{"compound": "glassy Si27Al7.6O65.4", "method": "ML-r2SCAN+rVV10", "remark": "a learned potential made the glass", "formation energy per atom [eV/atom]": -2.98}